ML estimates (not calculations):

According to ML-r²SCAN+rVV10, paired Sr-on-Ge and Ge-on-Sr antisites in GeNiPd2Sr2 in P2_1/c (charge: 0) has an energy cost of swapping two nearby atoms of 2.6 eV.

According to ML-r²SCAN+rVV10, paired Ni-on-Pd and Pd-on-Ni antisites in CuNi8Pd in P4/m (charge: 0) has an energy cost of swapping two nearby atoms of -0.1 eV.

At the ML-r2SCAN level, Sc and Ge on each other's sites in Sc7GeSe5 in Cmcm (charge: 0) shows an energy cost of swapping two nearby atoms of 4.1 eV.

At the ML-r2SCAN level, paired C-on-Ta and Ta-on-C antisites in CTa in P-6m2 (charge: 0) shows an energy cost of swapping two nearby atoms of 15.0 eV.

At the ML-r²SCAN+rVV10 level, paired Cl-on-N and N-on-Cl antisites in C10H14Cl4CoN4 in C2/c (charge: 0) shows an energy cost of swapping two nearby atoms of 5.2 eV.

According to ML-r2SCAN, paired Cr-on-Tl and Tl-on-Cr antisites in Cr3NTl in P-42_1m (charge: 0) has an energy cost of swapping two nearby atoms of 2.5 eV.

At the ML-r2SCAN level, In and Sc on each other's sites in ScIn5 in P6/mmm (charge: 0) shows an energy cost of swapping two nearby atoms of 1.2 eV.

At the ML-r2SCAN level, paired V-on-Ti and Ti-on-V antisites in O7TiV2 in Pa-3 (charge: 0) shows an energy cost of swapping two nearby atoms of 1.7 eV.

According to ML-r2SCAN, paired Ca-on-Zn and Zn-on-Ca antisites in Ca3O6PtZn in R-3c (charge: 0) has an energy cost of swapping two nearby atoms of 1.5 eV.

According to ML-r2SCAN, paired Sb-on-Zn and Zn-on-Sb antisites in F6O6Sb4Zn3 in I-43m (charge: 0) has an energy cost of swapping two nearby atoms of 2.4 eV.

According to ML-r2SCAN, paired Ga-on-Co and Co-on-Ga antisites in Co4Ga in P-1 (charge: 0) has an energy cost of swapping two nearby atoms of 0.3 eV.

According to ML-r2SCAN, paired Zn-on-Cu and Cu-on-Zn antisites in CuZn2Zr in Cmcm (charge: 0) has an energy cost of swapping two nearby atoms of 0.3 eV.

According to ML-r2SCAN, paired Be-on-As and As-on-Be antisites in As2Be2P2Si3Sn3 in Cmc2_1 (charge: 0) has an energy cost of swapping two nearby atoms of 1.6 eV.

According to ML-r2SCAN, paired Pd-on-Rh and Rh-on-Pd antisites in Pd3Rh in P4_2/mnm (charge: 0) has an energy cost of swapping two nearby atoms of 0.1 eV.

At the ML-r2SCAN level, paired Ge-on-Ni and Ni-on-Ge antisites in Ge2MgNi2 in Cmcm (charge: 0) shows an energy cost of swapping two nearby atoms of 1.6 eV.

According to ML-r2SCAN, paired Ag-on-Rh and Rh-on-Ag antisites in Ag2Rh2Y in I4/mmm (charge: 0) has an energy cost of swapping two nearby atoms of 0.0 eV.